Calculated results with some random noise added

The (Ba_Hf–C_O) defect complex in baddeleyite-type HfO2 was studied in approximate HSE06 (remark: Ba_Hf–C_O(-2) has rearranged away from the named sites; the host may rearrange around Ba_Hf–C_O(-2)), where its (2-/4-) CTL above the VBM equals 4.39 eV.
A Mg_Al center in θ-Al2O3 in C2/m was studied in approximate HSE06, where its (+/0) CTL above the VBM equals -0.17 eV.
Within approximate r2SCAN, diffusion of interstitial F in diamond-cubic C (q = +1) (remark: The program warned of excitonic_instability at the lowest form or on the highest hop, so an electronic state may not be the lowest; At the highest saddle the closed shell isn't the lowest electronic state; If the spin changes on the way, to 2 unpaired electrons, the barrier in HSE06 could be as low as 4.49 eV) is found to have a migration barrier in all three dimensions of 4.37 eV.
Diffusion of interstitial O in β-Si3N4 (q = -2) was studied in approximate r2SCAN, where its migration energy along [0 0 1] equals 0.34 eV.
C on O's site next to P on Si's site in α-quartz SiO2 in P3221 was studied in approximate HSE06 (remark: the host may rearrange around C_O–P_Si(+3); C_O–P_Si(+3) may not be converged), where its (3+/+) CTL below the CBM equals 7.08 eV.
Within approximate HSE06, the (Ti_In–O_i) defect complex in bixbyite In2O3 is found to have a (+/-) CTL above the VBM of 2.33 eV.
The (Pt_Si–Se_Si) defect complex in c-Si was studied in approximate HSE06, where its (+/0) CTL below the CBM equals 0.24 eV.
Within approximate HSE06, the (C_B–C_B) defect complex in cubic BN is found to have a pairing energy (C_B^- + C_B^+ -> (C_B-C_B)^0, energy cost of separating the pair) of 1.41 eV.
Within approximate HSE06, the (Al_Ga–Mg_Ga) defect complex in alpha-GaN is found to have a pairing energy (Al_Ga^0 + Mg_Ga^0 -> (Al_Ga-Mg_Ga)^0, energy cost of separating the pair) of -0.38 eV.
Be on Ga's site next to Hf on Ga's site in beta-Ga2O3 in C2/m was studied in approximate HSE06, where its pairing energy (Be_Ga^- + Hf_Ga^+ -> (Be_Ga-Hf_Ga)^0, energy cost of separating the pair) equals 1.02 eV.
H migration by the interstitial mechanism in AlN in P63mc (wurtzite, charge +1) was studied in approximate r2SCAN, where its migration barrier in the (0 0 1) plane equals 1.03 eV.
Within approximate HSE06, the (F_O–V_Ge) defect complex in tetragonal GeO2 (remark: the host may rearrange around F_O–v_Ge(0); F_O–v_Ge can rearrange into a lower defect; the host may rearrange around v_Ge(-1); v_Ge can rearrange into a lower defect) is found to have a pairing energy (F_O^+ + V_Ge^- -> (F_O-V_Ge)^0, energy cost of separating the pair) of 2.04 eV.
Within approximate HSE06, the (W_In–F_i) defect complex in InGaZnO4 in P2/m (ordered arrangement of the alloy atoms) (remark: F_i can rearrange into a lower defect) is found to have a pairing energy (W_In^2+ + F_i^- -> (W_In-F_i)^+, energy cost of separating the pair) of 0.96 eV.
Within approximate HSE06, the (C_Si–S_C) defect complex in 4H-SiC (remark: C_Si–S_C can rearrange into a lower defect) is found to have a (+/0) CTL above the VBM of 2.4 eV.
Within approximate HSE06, the (Be_Ga–Sn_In) defect complex in CuAu-I ordered InGaAs2 in P-4m2 (ordered arrangement of the alloy atoms) (remark: Be_Ga–Sn_In(0) can rearrange into a lower defect) is found to have a pairing energy (neutral defects, energy cost of separating the pair) of 1.33 eV.
Within approximate HSE06, Si on Hf's site next to Si on Hf's site in HfZrO4 in Pc (an ordered alloy) (remark: the host may rearrange around Si_Hf–Si_Hf(+2)) is found to have a (2+/+) CTL above the VBM of 0.52 eV.
The (F_O–Mg_Al) defect complex in rhombohedral perovskite LaAlO3 was studied in approximate HSE06, where its pairing energy (neutral defects, energy cost of separating the pair) equals 4.92 eV.
The (Al_Si–H_i) defect complex in Si2N2O in Cmc2_1 was studied in approximate HSE06, where its pairing energy (neutral defects, energy cost of separating the pair) equals 4.88 eV.
Within approximate HSE06, the (Bi_Ge–F_i) defect complex in alpha-Ge is found to have a pairing energy (neutral defects, energy cost of separating the pair) of 0.74 eV.
Within approximate HSE06, the (H_i–H_i) defect complex in anatase TiO2 in I4_1/amd is found to have a pairing energy (neutral defects, energy cost of separating the pair) of 0.31 eV.
Within approximate HSE06, the (Cl_Se–Cl_Se) defect complex in 2H-WSe2 in P6_3/mmc is found to have a (0/-) CTL below the CBM of 0.35 eV.
Within approximate HSE06, the (C_As–C_As) defect complex in cubic BAs is found to have a pairing energy (E_F at the VBM, energy cost of separating the pair) of -0.16 eV.
The (Al_La–Al_La) defect complex in hexagonal La2O3 was studied in approximate HSE06, where its pairing energy (Al_La^0 + Al_La^+ -> (Al_La-Al_La)^+, energy cost of separating the pair) equals 0.18 eV.
The (Al_Zn–H_i) defect complex in wurtzite ZnO in P6_3mc was studied in approximate HSE06, where its pairing energy (Al_Zn^+ + H_i^+ -> (Al_Zn-H_i)^2+, energy cost of separating the pair) equals -0.42 eV.